Machine-learning estimates, not calculations

estimated r2SCAN+rVV10 predicts that Nb3Al2C (110) deposited on Ni (110) has a separation work of 4.5 J m⁻².
estimated r2SCAN+rVV10 gives NaBr (100) deposited on FeSe2 (101) a separation work of 0.5 J m⁻².
estimated r2SCAN+rVV10 predicts that Sr2GeSe4 (100) deposited on LaSb5O12 (10-14) has a separation work of 0.9 J m⁻².
estimated r2SCAN+rVV10 predicts that Ir3Si (110) deposited on Ni (100) has a separation work of 5.2 J m⁻².
estimated r2SCAN+rVV10 predicts that Zr2Si (211) deposited on LaSn3 (110) has a separation work of 2.3 J m⁻².
estimated r2SCAN+rVV10 predicts that cubic CdS (110) deposited on K2Te (110) has a separation work of 0.6 J m⁻².
estimated r2SCAN+rVV10 gives I4/mmm VNi3(001) on P2/c ScNbO4(11-1) (remark: this method failed a lab check: work of separation) a separation work of 2.3 J m⁻².
estimated r2SCAN+rVV10 gives F-43m AlP(100) on P-4m2 Ga2AsP(100) [zincblende (110)] a separation work of 1.4 J m⁻².